Machine-learning estimates for known or invented materials (not simulated directly).

Crystal  Space group  Method  Electron effective mass me* along the c direction [m_0]
Cs2SrCdI6  I4/m  ML-r2SCAN+rVV10  0.45
LaAg3Se3  R-3, no. 148  ML-r2SCAN+rVV10  0.239
Zn3In2SeTe5  R3  ML-r2SCAN  0.152
Ca2MgH2Cl6  C2/m, no. 12  ML-r2SCAN+rVV10  1.70
CaLa2HfO6  R3, no. 146  ML-r2SCAN  3.0
Sr2LaWO6  P-1, no. 2  ML-r2SCAN+U  1.06
Mg2Al4CdSb4Te3  Imm2, no. 44  ML-r2SCAN  0.42
ordered Sb2Se2.5S0.5  P-1, no. 2  ML-r2SCAN  0.57
Ag2TiWO6  P21212, no. 18  ML-r2SCAN  2.50
Ag4Sb2O5  Pnna, no. 52  ML-r2SCAN  0.91
ordered Mg2Sn0.25Ge0.75Se4  Cmc21, no. 36  ML-r2SCAN+rVV10  0.269
BaCd2PAs  Cmcm  ML-r2SCAN  0.250
KMgIrCl6  P-31c  ML-r2SCAN+rVV10  16.8
BaIn2P2  P21/c  ML-r2SCAN+rVV10  0.56
SrYAgSe3  Cmcm, no. 63  ML-r2SCAN+rVV10  1.30
Cs3Rh3NpS8  R-3m, no. 166  ML-r2SCAN  1.16